Estimates, from a fitted model

# ML-estimated longitudinal sound velocity [km/s]; ML-estimated Debye temperature [kelvin]
Zr2Ni3 5.0, 293
La0.5Ho0.5Hg 2.9, 159
TeI2 2.1, 113
Co2MnSn0.26Sb0.74 5.4, 359
Co2Pt3 4.5, 310
Ba0.92Ni4Sb6.9Sn5.1 4.3, 269
AlCuNO 7.4, 528
Co3Ni2 5.9, 456
monoclinic Cd2Ge2Sb3P (C2, no. 5) 3.9, 224
Ca0.4Sr0.6Co1.9As2 4.5, 270
Mg2Si0.44Zn0.055Sn0.495Bi0.01 5.8, 412
Ag0.1Zn0.9 4.1, 288
Ba0.8Sr0.2 2.3, 113
Nd0.25Pr0.75 2.8, 150
cubic CdNi0.1Pd0.9Sb (F-43m, no. 216) 3.8, 217